{"compound": "V (100)–monolayer GaSe interface", "method": "ML-r2SCAN+rVV10 with HSE06 band edges", "remark": "this method failed a lab check", "barrier height Φ_Bn [eV]": 1.80}